Surrogate-model predictions

P63/mmc Ta4AlC3(0001) on C2/c LaNbO4(110) | ML-predicted r2SCAN+rVV10 (remark: this method failed a lab check: work of separation) | work of separation: 1.1 J/m²
Ca(111) on Ta-ended TaN(10−12) (tungsten carbide structure) | ML-predicted r2SCAN+rVV10 (remark: this method has passed no lab check, and failed one on pairs that react) | work of separation: 2.11 J/m²
fcc gold(110)/cubic neodymium monoselenide (100) interface | ML-predicted r2SCAN+rVV10 | work of separation: 1.98 J/m²
P-31c Ti6O(0001) on Pm-3m LaB6(111) | ML-predicted r2SCAN+rVV10 | work of separation: 4.05 J/m²
P63/mcm Zr5Si3(10-11) on R-3m KErS2(10-14) | ML-predicted r2SCAN+rVV10 (remark: this method failed a lab check: work of separation) | work of separation: 1.34 J/m²
antiperovskite Na3OCl(110)/cubic aluminum phosphide (110) interface | ML-predicted r2SCAN+rVV10 | work of separation: 0.45 J/m²
orthorhombic CsCuO(110)/cubic thallium hexachloroplatinate (111) interface | ML-predicted r2SCAN+rVV10 | work of separation: 0.46 J/m²
cubic lithium selenide (110)/orthorhombic scandium(III) sulfide (001) interface | ML-predicted r2SCAN+rVV10 | work of separation: 0.62 J/m²
Pnma ZrPtGe(100) on Im-3m W(111) | ML-predicted r2SCAN+rVV10 | work of separation: 4.17 J/m²
hexagonal ZrNi3(0001)/orthorhombic molybdenum diphosphide (111) interface | ML-predicted r2SCAN+rVV10 | work of separation: 3.4 J/m²
cubic iridium(111)/hexagonal sodium phosphide (10-10) interface | ML-predicted r2SCAN+rVV10 (remark: this method failed a lab check: work of separation) | work of separation: 2.11 J/m²
C40 niobium digermanide (10-10)/hexagonal Ta4AlC3(0001) interface | ML-predicted r2SCAN+rVV10 | work of separation: 3.8 J/m²